Estimated by a model fitted to DFT

ML-predicted HSE06 gives the (Liᵢ + Liᵢ) complex in monoclinic HfO₂ a binding energy (positive if they attract) (Li_i(-1) + Li_i(+1) → Li_i–Li_i(0)) of 0.75 eV.
surrogate HSE06 predicts that the (Hᵢ + In_C) complex in 4H-SiC has a binding energy (positive if they attract) (In_C(-1) + H_i(-1) → In_C–H_i(-2)) of -0.29 eV.